## CuZnGaSe3 (space group Cm), F on Se's site, in the growth that favours it most
ML-r2SCAN with HSE06 band edges results
remark: further charges may be stable
E_f(q = 0, EF = E_VBM): 2.09 eV

## NaScTe2 (space group P-3m1), I_Te center, in the growth that favours it most
ML-r2SCAN+rVV10 with HSE06 band edges results
remark: further charges may be stable
E_f(q = 0, EF = E_VBM): 0.67 eV

## K2NaInSb2 (space group Cmce), V_K center, in the growth that favours it most
ML-r2SCAN+rVV10 with HSE06 band edges results
remark: further charges may be stable
E_f(q = 0, EF = E_VBM): 1.00 eV

## RaMoO3(SeO3) (space group P21/c), vanadium dopant on a molybdenum site, in the growth that favours it most
ML-r2SCAN with HSE06 band edges results
remark: further charges may be stable
E_f(q = 0, EF = E_VBM): 1.76 eV

## Ga2SbAs (space group I-42d), Tb on Ga's site, in the growth that favours it most
ML-r2SCAN+rVV10 with HSE06 band edges results
remark: further charges may be stable
E_f(q = 0, EF = E_VBM): 2.36 eV

## IrP2 (space group P21/c), S on P's site, in the growth that favours it most
ML-r2SCAN with HSE06 band edges results
remark: further charges may be stable
E_f(q = 0, EF = E_VBM): 1.01 eV

## CsK2Ho(PO4)2 (space group P-3m1), Cs_K center, in the growth that favours it most
ML-r2SCAN with HSE06 band edges results
remark: further charges may be stable
E_f(q = 0, EF = E_VBM): 0.29 eV

## MgCdTe2 (space group P3m1), As on Te's site, in the growth that favours it most
ML-r2SCAN+rVV10 with HSE06 band edges results
remark: further charges may be stable
E_f(q = 0, EF = E_VBM): 1.29 eV

## NaMnPaS4 (space group Imma), S_Na center, in the growth that favours it most
ML-r2SCAN with HSE06 band edges results
remark: further charges may be stable
E_f(q = 0, EF = E_VBM): 1.23 eV

## Cu2InGaO4 (space group P-3m1), Mn_Ga center, in the growth that favours it most
ML-r2SCAN with HSE06 band edges results
remark: further charges may be stable
E_f(q = 0, EF = E_VBM): 0.44 eV

## molybdenum sulfide selenide (space group P-6m2), V_Mo center, in the growth that favours it most
ML-r2SCAN+rVV10 with HSE06 band edges results
remark: further charges may be stable
E_f(q = 0, EF = E_VBM): 3.66 eV

## Ag2InAlSe4 (space group I-4), Fe on In's site, in the growth that favours it most
ML-r2SCAN+rVV10 with HSE06 band edges results
remark: further charges may be stable
E_f(q = 0, EF = E_VBM): 0.29 eV

## lead telluride (space group Fm-3m), Ba_Pb center, in the growth that favours it most
ML-r2SCAN+rVV10 with HSE06 band edges results
remark: further charges may be stable
E_f(q = 0, EF = E_VBM): 0.20 eV

## La2CrO6 (space group I41/acd), V_La center, in the growth that favours it most
ML-r2SCAN with HSE06 band edges results
remark: further charges may be stable
E_f(q = 0, EF = E_VBM): 5.18 eV

## KLiLaNbO5 (space group P4/nmm), V_La center, in the growth that favours it most
ML-r2SCAN with HSE06 band edges results
remark: further charges may be stable
E_f(q = 0, EF = E_VBM): 5.85 eV

## tricalcium tungstate (space group R-3), Ta_W center, in the growth that favours it most
ML-r2SCAN with HSE06 band edges results
remark: further charges may be stable
E_f(q = 0, EF = E_VBM): 1.12 eV

## Cd3ZnSe4 (space group P-43m), In_Cd center, in the growth that favours it most
ML-r2SCAN+rVV10 with HSE06 band edges results
remark: further charges may be stable
E_f(q = 0, EF = E_VBM): 0.39 eV

## brownmillerite-type dicalcium aluminate, Cr_Al center, in the growth that favours it most
ML-r2SCAN with HSE06 band edges results
remark: further charges may be stable
E_f(q = 0, EF = E_VBM): -0.07 eV

## MgAgAs (space group Pnma), V_As center, in the growth that favours it most
ML-r2SCAN with HSE06 band edges results
remark: further charges may be stable
E_f(q = 0, EF = E_VBM): 1.88 eV

## Ag2ZnSiSe4 (space group I-4), P on Si's site, in the growth that favours it most
ML-r2SCAN with HSE06 band edges results
remark: further charges may be stable
E_f(q = 0, EF = E_VBM): 1.29 eV

## Mg2HgS3 (space group Fdd2), Al_Mg center, in the growth that favours it most
ML-r2SCAN with HSE06 band edges results
remark: further charges may be stable
E_f(q = 0, EF = E_VBM): 0.96 eV

## BaSi4O9 (space group P-6c2), H_i center, in the growth that favours it most
ML-r2SCAN with HSE06 band edges results
remark: further charges may be stable
E_f(q = 0, EF = E_VBM): 3.26 eV

## MgMo3S4 (space group P-1), F_S center, in the growth that favours it most
ML-r2SCAN with HSE06 band edges results
remark: further charges may be stable
E_f(q = 0, EF = E_VBM): 2.17 eV

## TiMoAs8S6 (space group P2), V_Ti center, in the growth that favours it most
ML-r2SCAN+rVV10 with HSE06 band edges results
remark: further charges may be stable
E_f(q = 0, EF = E_VBM): 2.33 eV